Calculated results with some random noise added

Q: What does approximate HSE06 give for the first-neighbour pair formed by a vacant Ga site and Sn occupying one In site in crystalline InGaZnO4, with Ga and Zn ordered in rows (remark: the host may rearrange around v_Ga(0); v_Ga can rearrange into a lower defect)?
A: The binding energy (positive if they attract) (between neutral defects) is 1.37 eV.

Q: What does approximate HSE06 give for the C_As-V_Al pair in B3 AlAs (remark: C_As–v_Al can rearrange into a lower defect)?
A: The charge transition level (-1/-2) below the conduction band minimum is 0.71 eV.

Task: estimate the approximate HSE06 result for Mg on the Si sublattice paired with an interstitial O atom at nearest-neighbour distance in 4H-SiC.
Answer: binding energy for Mg_Si(0) + O_i(+1) → Mg_Si–O_i(+1) 1.71 eV

Q: What does approximate HSE06 give for the 1NN complex of one Hf atom in place of a host Si atom with the V_Si defect in β-Si3N4 (remark: the host may rearrange around Hf_Si–v_Si(-2); Hf_Si–v_Si can rearrange into a lower defect; v_Si can rearrange into a lower defect)?
A: The pair binding energy (Hf_Si(0) + v_Si(-2) → Hf_Si–v_Si(-2)) is 1.75 eV.

Task: estimate the approximate HSE06 result for Zn-site Ca with an adjacent Zn vacancy in the -2 charge state in ZnTe (zinc-blende).
Answer: migration barrier (in all three dimensions) 1.58 eV

Q: What does approximate r2SCAN give for C on interstitial sites in the +4 charge state in TiO2 (anatase)?
A: The migration enthalpy (in all three dimensions) is 1.16 eV.

Q: What does approximate HSE06 give for Ca occupying one Ga site and Si substituting for Ga side by side in wurtzite GaN (P63mc)?
A: The binding energy of the neutral pair is 3.81 eV.

Q: What does approximate r2SCAN give for W migration by the interstitial mechanism in SnO (P4/nmm) (tetragonal, charge +2, unpaired electrons: 2) (remark: The search reached its limit of time before it had tried every likely hop, so a lower path is likelier than usual; r2SCAN's barrier changed by +0.36 eV from the smaller supercell to the larger, so it may not be converged in the cell's size; If the spin changes on the way, to 0 unpaired electrons, the barrier in r2SCAN could be as low as 2.15 eV; If the spin changes on the way, to 0 unpaired electrons, the barrier in HSE06 could be as low as 2.08 eV)?
A: The rate-limiting migration barrier (within the (0 0 1) plane) is 2.4 eV.

Q: What does approximate HSE06 give for tin substituting for indium paired with tin in place of one indium atom in bixbyite In2O3?
A: The energy lowering upon pairing, Sn_In(+1) + Sn_In(+1) → Sn_In–Sn_In(+2) is -0.28 eV.

Q: What does approximate HSE06 give for the Sc_Al-Y_Al pair in w-AlN?
A: The transition level below conduction band (0/-1) is 0.55 eV.

Task: estimate the approximate HSE06 result for interstitial H directly beside a vacancy left by a missing As atom in zinc-blende BAs (remark: v_As–H_i(0) can rearrange into a lower defect; v_As–H_i can rearrange into a lower defect; v_As(0) can rearrange into a lower defect).
Answer: reaction energy gain for v_As(0) + H_i(0) → v_As–H_i(0) 3.69 eV

Q: What does approximate HSE06 give for the nearest-neighbour configuration of one Ca atom in place of a host Zr atom and substitutional Ge on the Zr site in monoclinic ZrO2 (remark: the host may rearrange around Ca_Zr–Ge_Zr(0); the host may rearrange around Ca_Zr(0))?
A: The stabilization energy of the pair in Ca_Zr(0) + Ge_Zr(0) → Ca_Zr–Ge_Zr(0) is 1.38 eV.